| crystal | symmetry | method | Fermi velocity vF (rms) [×10⁵ m/s] |
|---|---|---|---|
| cubic ordered Mg₀.₅Cd₀.₅Ag₃ | Fm-3m, No. 225 | ML-DFT-r2SCAN | 12.9 |
| rhombohedral HfTaMn₄In₂ | R3m, No. 160 | ML-DFT-r2SCAN | 2.36 |
| orthorhombic Cu₂PdAs₄ | Imma, No. 74 | ML-DFT-r2SCAN | 5.71 |
| monoclinic Ba₆TaN₂ | C2/m, No. 12 | ML-r2SCAN+rVV10 | 2.41 |
| monoclinic Sr₃NiSn₃ | C2/m, No. 12 | ML-DFT-r2SCAN | 3.98 |
| monoclinic Au₃Pd₂Al₄ | C2/m, No. 12 | ML-DFT-r2SCAN | 10.2 |
| Mg4Ti3NbN8 | R-3m | ML-DFT-r2SCAN | 4.78 |
| monoclinic PdTi₂Se₆ | C2/m, No. 12 | ML-r2SCAN+rVV10 | 3.70 |
| rhombohedral BaIn₄SnS₈ | R3m, No. 160 | ML-r2SCAN+rVV10 | 2.97 |
| FeZrN2 | I41/amd | ML-DFT-r2SCAN | 4.73 |
| monoclinic ScAg₅Ga₂ | Pm, No. 6 | ML-DFT-r2SCAN | 6.58 |
| ZrPdAgGe | F-43m | ML-DFT-r2SCAN | 6.42 |
| Zr6CoAu2 | P-62m | ML-DFT-r2SCAN | 2.40 |
| monoclinic Fe₄ZnIn₂ | C2/m, No. 12 | ML-DFT-r2SCAN | 5.42 |
| tetragonal Sr₄PtAsO | I4mm, No. 107 | ML-r2SCAN+rVV10 | 3.88 |
| rhombohedral Ti₅Zr₄N | R-3m, No. 166 | ML-DFT-r2SCAN | 2.07 |
| Sb6Te2Se | R-3m | ML-r2SCAN+rVV10 | 4.74 |
| monoclinic Cr₄P₂Ir₃ | C2/m, No. 12 | ML-DFT-r2SCAN | 1.96 |
| cubic ZrPt₇ | Fm-3m, No. 225 | ML-DFT-r2SCAN | 3.78 |
| monoclinic Mg₄PtIn₇ | C2/m, No. 12 | ML-DFT-r2SCAN | 9.5 |
| tetragonal YSc₂ZrO | P4/mmm, No. 123 | ML-DFT-r2SCAN | 2.47 |
| rhombohedral Sc₄ZnB₃Ru₄ | R-3m, No. 166 | ML-DFT-r2SCAN | 2.87 |
| tetragonal ZrPtSn₂ | P4/mmm, No. 123 | ML-DFT-r2SCAN | 6.79 |
| trigonal InNi₃GePd₉S₂₆ | P3, No. 143 | ML-DFT-r2SCAN | 1.94 |
| orthorhombic Sc₅HfIn₂ | Pbam, No. 55 | ML-DFT-r2SCAN | 2.71 |
| tetragonal VCu₂Ir | P4/mmm, No. 123 | ML-DFT-r2SCAN | 4.00 |
| monoclinic Sc₃Mg₃Ni₂ | C2/m, No. 12 | ML-DFT-r2SCAN | 3.32 |
| cubic MgSc₅O₈ | F-43m, No. 216 | ML-r2SCAN+rVV10 | 3.11 |
| triclinic La₂Ta₂Ga₃Sn₄ | P1, No. 1 | ML-DFT-r2SCAN | 3.64 |
| tetragonal Sr₂Au₄SnAl₃ | P-4m2, No. 115 | ML-DFT-r2SCAN | 7.34 |
| LaNi4Bi12 | Im-3 | ML-r2SCAN+rVV10 | 4.63 |
| hexagonal Gd₃Ir₅ | P-62m, No. 189 | ML-DFT-r2SCAN | 2.79 |